Q: What does ML-r²SCAN+rVV10 give for Y–Si–Se–S glass (44 at.% Y, 5 at.% Si, 30 at.% Se and 21 at.% S) (remark: a learned potential made the glass)?
A: The Young's modulus is 62 GPa.

Q: What does ML-r²SCAN+rVV10 give for amorphous Si44La39Mo17 oxide (remark: a learned potential made the glass)?
A: The Young's modulus is 67 GPa.

Q: What does ML-r²SCAN+rVV10 give for Ti0.34Hf0.28Ge0.28La0.1Ox glass (remark: a learned potential made the glass)?
A: The Young's modulus is 103 GPa.

Q: What does ML-r²SCAN+rVV10 give for Zr-Zn-Si-W-O-N glass (cation ratio Zr:Zn:Si:W = 41:33:13:13, N/(N+O) = 0.5) (remark: a learned potential made the glass)?
A: The Young's modulus is 125 GPa.

Task: estimate the ML-r²SCAN+rVV10 result for Nb0.54Y0.34Ti0.12Ox glass (remark: a learned potential made the glass).
Answer: Young's modulus 95 GPa

Q: What does ML-r²SCAN+rVV10 give for Ta–P–Se glass (37 at.% Ta, 5 at.% P and 58 at.% Se) (remark: a learned potential made the glass)?
A: The Young's modulus is 54 GPa.

Q: What does ML-r²SCAN+rVV10 give for Zr0.65Sn0.26Ba0.09Ox glass (remark: a learned potential made the glass)?
A: The Young's modulus is 119 GPa.

Task: estimate the ML-r²SCAN+rVV10 result for C3H2 glass (mass density 2.230 g cm⁻³) (remark: a learned potential made the glass).
Answer: Young's modulus 266 GPa

Q: What does ML-DFT (r2SCAN) give for glassy Fe–Al–Cr (63 at.% Fe, 19 at.% Al and 18 at.% Cr) (remark: a learned potential made the glass; the modulus is about 15% above a fully relaxed glass's)?
A: The Young's modulus is 132 GPa.

Task: estimate the ML-r²SCAN+rVV10 result for amorphous C45Si40N10H5 at 2.088 g/cm³ (remark: a learned potential made the glass).
Answer: Young's modulus 146 GPa

Task: estimate the ML-r²SCAN+rVV10 result for amorphous Ta71Ni23Hf6 oxide (remark: a learned potential made the glass).
Answer: Young's modulus 99 GPa

Q: What does ML-r²SCAN+rVV10 give for amorphous B63Si37 oxide (remark: a learned potential made the glass)?
A: The Young's modulus is 33.9 GPa.

Q: What does ML-r²SCAN+rVV10 give for Ge–As–Sb–Se glass (11 at.% Ge, 10 at.% As, 19 at.% Sb and 60 at.% Se) (remark: a learned potential made the glass)?
A: The Young's modulus is 16.8 GPa.

Q: What does ML-r²SCAN+rVV10 give for Ti0.5Bi0.34Ta0.16Ox glass (remark: a learned potential made the glass)?
A: The Young's modulus is 86 GPa.

Task: estimate the ML-r²SCAN+rVV10 result for Al-Si-B-O-N glass (cation ratio Al:Si:B = 68:18:14, N/(N+O) = 0.5) (remark: a learned potential made the glass).
Answer: Young's modulus 182 GPa

Q: What does ML-DFT (r2SCAN) give for glassy Fe–Y–P (66 at.% Fe, 20 at.% Y and 14 at.% P) (remark: a learned potential made the glass; the modulus is about 15% above a fully relaxed glass's)?
A: The Young's modulus is 98 GPa.

Q: What does ML-r²SCAN+rVV10 give for Na0.49Zr0.32Si0.19Ox glass (remark: a learned potential made the glass)?
A: The Young's modulus is 66 GPa.

Q: What does ML-r²SCAN+rVV10 give for amorphous Zn47W24Si22Ge7 oxide (remark: a learned potential made the glass)?
A: The Young's modulus is 59 GPa.

Q: What does ML-DFT (r2SCAN) give for glassy Co–Ni–B (47 at.% Co, 33 at.% Ni and 20 at.% B) (remark: a learned potential made the glass; the modulus is about 15% above a fully relaxed glass's)?
A: The Young's modulus is 157 GPa.

Q: What does ML-r²SCAN+rVV10 give for Ge–Se–S glass (32 at.% Ge, 54 at.% Se and 14 at.% S) (remark: a learned potential made the glass)?
A: The Young's modulus is 15.1 GPa.

Q: What does ML-r²SCAN+rVV10 give for Si-Al-O-N glass (cation ratio Si:Al = 53:47, N/(N+O) = 0.5) (remark: a learned potential made the glass)?
A: The Young's modulus is 183 GPa.

Task: estimate the ML-r²SCAN+rVV10 result for Si0.49La0.41Ba0.1Ox glass (remark: a learned potential made the glass).
Answer: Young's modulus 70 GPa

Task: estimate the ML-r²SCAN+rVV10 result for amorphous Zn43As40Ga17 oxide (remark: a learned potential made the glass).
Answer: Young's modulus 75 GPa

Task: estimate the ML-r²SCAN+rVV10 result for Hf0.57Lu0.27Si0.16Ox glass (remark: a learned potential made the glass).
Answer: Young's modulus 126 GPa